Note: every value here is a machine-learned estimate of the named method's result; none was calculated or measured. Some random noise has been added.

Modelling the Li interstitial immediately neighbouring the S-on-C substitution in 4H-SiC (remark: all defects neutral) with surrogate HSE06, one finds that the defect-pair binding energy is 0.5 eV.
The surrogate HSE06 prediction for the binding energy (separated minus paired, all defects neutral) of an added Fe atom on top of the layer paired with an adsorbed Hf atom at nearest-neighbour distance in monolayer MoSe2 is 2.15 eV.
In the case of a vacancy with two Te on neighbouring lattice sites in Ge (Fd-3m) after capturing the S_i defect (remark: all defects neutral), the interstitial trapping energy from surrogate HSE06 is 2.37 eV.
Turning to the Pd_La substitutional defect and interstitial Cl in adjacent positions in the rhombohedral LaAlO3 lattice, the surrogate HSE06 neutral-pair binding energy (positive when the pair is more stable than its separate neutral parts) amounts to 3.2 eV.
Turning to the Ir(111)/ruthenium diboride-type OsB2(110) interface with 6.0e14 B atoms per square centimetre (remark: not checked against measurements), the surrogate r2SCAN separation energy per unit area (after relaxation, impurity kept on the side that minimizes the energy) amounts to 2.88 J/m².
[surrogate HSE06] The trapping energy (energy released when the neutral cluster binds one more neutral interstitial) for germanium containing an extra O atom between lattice sites attached to the Sb3V complex is 1.07 eV.
We report the surrogate HSE06 interstitial binding energy (relative to the existing neutral cluster and a distant neutral interstitial, positive if bound) for the complex formed when the F_i defect joins a vacancy with three Mg on neighbouring lattice sites in Ge as 3.78 eV.
For a system consisting of N on the Si sublattice where NbC meets Si(001) (remark: an idealized interface), the surrogate r2SCAN segregation energy (best interface site versus semiconductor bulk, negative values favour pile-up) is -2.98 eV.
For Cu(111) on TiO2(110) (rutile structure) with a sheet density of 1.2e15 B atoms per cm² trapped beneath the film (remark: this method failed a lab check: a work of adhesion's change between two substrates), the work of separation after relaxation expected from surrogate r2SCAN+rVV10 is 1.0 J/m².
